Machine-learning estimates, not calculations

A sodium–nitrogen defect pair (Na<sub>i</sub>–N<sub>C</sub>) in diamond (C) was studied in ML-HSE, where its association energy for (N<sub>C</sub>-Na<sub>i</sub>)[0] from N<sub>C</sub>[1-] + Na<sub>i</sub>[1+] (positive = bound) equals 2.7 eV. Within ML-HSE, a hydrogen–nitrogen defect pair (H<sub>i</sub>–N<sub>Si</sub>) in 4H-SiC (space group P6<sub>3</sub>mc) (remark: shallow levels aren't counted) is found to have a (0/1+) donor level above the valence band of 1.08 eV. A phosphorus–germanium defect pair (P<sub>As</sub>–Ge<sub>Al</sub>) in AlAs was studied in ML-HSE, where its association energy for neutral pair from neutral constituents (positive = bound) equals 0.05 eV. Within ML-HSE, the vanadium interstitial complexed with a tungsten-on-hafnium substitution in monoclinic HfO<sub>2</sub> (space group P2<sub>1</sub>/c) is found to have an association energy for (W<sub>Hf</sub>-vanadium<sub>i</sub>)[1+] from W<sub>Hf</sub>[0] + vanadium<sub>i</sub>[1+] (positive = bound) of 0.7 eV. A lithium–beryllium defect pair (Li<sub>i</sub>–Be<sub>Zn</sub>) in ZnO was studied in estimated HSE, where its association energy for n-type limit, E<sub>F</sub> = E<sub>c</sub> (positive = bound) equals 0.21 eV. Strontium hopping between interstitial positions in α-quartz GeO<sub>2</sub> (q = +2) was studied in ML-r²SCAN, where its migration barrier equals 0.38 eV. The phosphorus–vacancy pair moving on the oxygen sublattice in bixbyite Y<sub>2</sub>O<sub>3</sub> (q = +1) was studied in ML-estimated r²SCAN, where its migration barrier equals 2.01 eV. Within estimated HSE, the iron–vacancy pair moving on the silicon sublattice in Si (q = +2) is found to have a migration barrier of 1.55 eV. Within ML-predicted HSE, a copper–hafnium defect pair (Cu<sub>i</sub>–Hf<sub>Zr</sub>) in monoclinic ZrO<sub>2</sub> (remark: shallow levels aren't counted) is found to have a (2+/3+) triple donor level above the valence band of 0.52 eV. Within surrogate HSE, C on Sc's site next to a vacancy of Sc in cubic Sc2O3 (space group Ia-3) is found to have an association energy for n-type limit, E<sub>F</sub> = E<sub>c</sub> (positive = bound) of -1.66 eV. The tantalum–vacancy pair moving on the aluminum sublattice in θ-Al<sub>2</sub>O<sub>3</sub> (q = -1) was studied in surrogate r²SCAN, where its migration barrier equals 2.78 eV. A calcium–carbon defect pair (Ca<sub>W</sub>–C<sub>Se</sub>) in 2H-WSe<sub>2</sub> was studied in surrogate HSE (remark: shallow levels aren't counted), where its (1-/0) acceptor level above the valence band equals 0.57 eV. A cobalt–vacancy defect pair (Co<sub>i</sub>–V<sub>Ga</sub>) in GaN was studied in estimated HSE, where its association energy for (V<sub>Ga</sub>-Co<sub>i</sub>)[1+] from V<sub>Ga</sub>[0] + Co<sub>i</sub>[1+] (positive = bound) equals 3.69 eV. Within ML-estimated r²SCAN, hydrogen hopping between interstitial positions in bulk 2H-MoS<sub>2</sub> (q = -1) is found to have a migration barrier of 0.64 eV. Within ML-predicted HSE, beryllium hopping between interstitial positions in zinc-blende BAs (q = +2) is found to have a migration barrier of 1.13 eV. Within ML-predicted HSE, a fluorine–zirconium defect pair (F<sub>i</sub>–Zr<sub>Ga</sub>) in monoclinic Ga<sub>2</sub>O<sub>3</sub> is found to have an association energy for (Zr<sub>Ga</sub>-F<sub>i</sub>)[1+] from Zr<sub>Ga</sub>[1+] + F<sub>i</sub>[0] (positive = bound) of 0.45 eV. An iodine–calcium defect pair (I<sub>N</sub>–Ca<sub>Si</sub>) in β-Si<sub>3</sub>N<sub>4</sub> (space group P6<sub>3</sub>/m) was studied in ML-predicted HSE (remark: shallow levels aren't counted), where its (0/1+) donor level above the valence band equals 1.17 eV. Within ML-estimated HSE, a chlorine–carbon defect pair (Cl<sub>O</sub>–C<sub>Hf</sub>) in zircon-type HfSiO<sub>4</sub> is found to have an association energy for (C<sub>Hf</sub>-Cl<sub>O</sub>)[2+] from C<sub>Hf</sub>[1+] + Cl<sub>O</sub>[1+] (positive = bound) of 1.57 eV. A lithium–beryllium defect pair (Li<sub>B</sub>–Be<sub>B</sub>) in cubic BN was studied in ML-predicted HSE, where its association energy for (Be<sub>B</sub>-Li<sub>B</sub>)[2-] from Be<sub>B</sub>[1-] + Li<sub>B</sub>[1-] (positive = bound) equals -0.48 eV. Within estimated HSE, a potassium–hydrogen defect pair (K<sub>i</sub>–H<sub>i</sub>) in AlN is found to have an association energy for (H<sub>i</sub>-K<sub>i</sub>)[0] from H<sub>i</sub>[1-] + K<sub>i</sub>[1+] (positive = bound) of 0.95 eV. C on La's site next to interstitial Na in hexagonal La2O3 (space group P-3m1) was studied in ML-HSE, where its association energy for (C<sub>La</sub>-Na<sub>i</sub>)[3-] from C<sub>La</sub>[4-] + Na<sub>i</sub>[1+] (positive = bound) equals 1.52 eV. A rhenium–silver defect pair (Re<sub>Zr</sub>–Ag<sub>Zr</sub>) in ordered Hf<sub>0.5</sub>Zr<sub>0.5</sub>O<sub>2</sub> (space group Pc) (chemically ordered alloy) was studied in ML-HSE, where its association energy for neutral pair from neutral constituents (positive = bound) equals 6.32 eV. Within surrogate HSE, P on Zn's site next to Ti on Ga's site in InGaZnO4 (space group P2/m) (an ordered alloy) is found to have an association energy for neutral pair from neutral constituents (positive = bound) of -0.11 eV.